Surrogate-model predictions:

When a Se-for-C substitution (Se$_{\mathrm{C}}$) in ScSi$_{3}$B$_{13}$C$_{5}$ in #74 is calculated with ML-r²SCAN with HSE06 band edges (remark: further charges may be stable), the transition level ε(0/1+) measured from the VBM is 1.48 eV. We ran ML-r²SCAN on MnCoPt in #164 and found that its ρ(300 K) is 14.3 uOhm cm. We ran ML-HSE06 on a Co-for-Al substitution (Co$_{\mathrm{Al}}$) in κ-Al$_{2}$O$_{3}$ (remark: further charges may be stable) and found that its transition level ε(1-/0) measured from the VBM is 2.79 eV. We ran ML-r²SCAN on V5Si3 on GaSb(110) and found that its specific interface energy γ$_{i}$ is 1.54 J m-2. We ran ML-r²SCAN+rVV10 with HSE06 band edges on single-layer ZrSe$_{2}$ in contact with Nb(110) (remark: this method failed a lab check) and found that its n-type SBH is 0.35 eV. We ran ML-r²SCAN+U on Y$_{2}$WO$_{5}$ in #62 and found that its effective mass of holes is 2.61 m0. We ran ML-r²SCAN on Ru$_{2}$CuGa$_{3}$ in #123 and found that its shear elastic modulus is 81 GPa. We ran ML-HSE06 + SOC on In$_{0.3125}$Ga$_{0.6875}$As$_{0.9375}$P$_{0.0625}$/Zn$_{0.25}$Cd$_{0.125}$Mg$_{0.625}$Se on GaAs(001) (remark: this method failed a lab check) and found that its conduction-band offset (Zn$_{0.25}$Cd$_{0.125}$Mg$_{0.625}$Se minus In$_{0.3125}$Ga$_{0.6875}$As$_{0.9375}$P$_{0.0625}$) is 0.45 eV. We ran ML-r²SCAN on LiNb$_{4}$O$_{6}$ in #7 and found that its estimated energy gap is 0.00 eV. We ran ML-r²SCAN+rVV10 on a-Ta$_{0.91}$Hf$_{0.09}$O$_{1.878}$N$_{0.385}$ (remark: a learned potential made the glass) and found that its ΔE$_{form}$ is -2.79 eV per atom. When C13H13NO4 in C2 is calculated with ML-r²SCAN and r²SCAN+rVV10, the electronic contribution to the dielectric constant is 2.85. We ran ML-r²SCAN+rVV10 on a-Si$_{22}$Te$_{61}$Se$_{17}$ (remark: a learned potential made the glass) and found that its ΔE$_{form}$ is -0.05 eV per atom. When the KCl(001)/Tl(0001) interface is calculated with ML-r²SCAN+rVV10 with HSE06 band edges, the n-type SBH is 2.54 eV. We ran ML-r²SCAN on RbNa$_{2}$BO$_{3}$ in #59 and found that its effective mass of holes is 3.7 m0. We ran an ML model of a dielectric-dependent hybrid + SOC on β-(Al$_{x}$Ga$_{1-x}$)$_{2}$O$_{3}$ (x = 0.375)/β-AlIn$_{x}$Ga$_{1-x}$O$_{3}$ (x = 0.5) on β-Al$_{0.5}$In$_{0.25}$Ga$_{1.25}$O$_{3}$(−201) (remark: this method failed a lab check) and found that its conduction-band offset (β-AlIn$_{0.5}$Ga$_{0.5}$O$_{3}$ minus β-Al$_{0.75}$Ga$_{1.25}$O$_{3}$) is -0.22 eV. We ran ML-HSE06 on a F-for-O substitution (F$_{\mathrm{O}}$) in Bi$_{2}$(SO$_{3}$)$_{3}$ in #62 (remark: further charges may be stable) and found that its transition level ε(1-/0) measured from the VBM is 3.06 eV. We ran ML-r²SCAN+rVV10 on a-Si$_{0.71}$Zr$_{0.23}$La$_{0.06}$O$_{1.337}$N$_{0.422}$ (remark: a learned potential made the glass) and found that its volumetric mass density is 3.48 g cm⁻³. We ran ML-r²SCAN+rVV10 on the (100) surface plane of Y$_{3}$InS in #62 and found that its work function φ is 2.90 eV. We ran ML-r²SCAN on Ag3Zr on amorphous Al2O3 (remark: a learned potential made the glass; this method failed a lab check) and found that its effective work function is 3.94 eV. We ran ML-r²SCAN on Al3Ag on amorphous ZrO2 (remark: a learned potential made the glass; this method failed a lab check) and found that its effective work function is 3.61 eV. We ran ML-r²SCAN+rVV10 with HSE06 band edges on a N-for-O substitution (N$_{\mathrm{O}}$) in SbOF in #62 (at the chemical potential limit most favorable to the defect) (remark: further charges may be stable) and found that its E$_{form}$ (E$_{F}$ at midgap) is 2.06 eV. When the trigonal MgCl$_{2}$(0001)/cubic CdS(110) heterojunction is calculated with ML-r²SCAN+rVV10 with HSE06 band edges, the valence-band offset (MgCl$_{2}$ minus CdS) is -2.46 eV. We ran ML-r²SCAN+rVV10 on SrSnOTe in #62 and found that its bulk modulus K is 35.7 GPa. We ran ML-r²SCAN+rVV10 with HSE06 band edges on single-layer HfS$_{2}$ in contact with NiAl(110) (remark: this method failed a lab check) and found that its n-type SBH is 0.31 eV.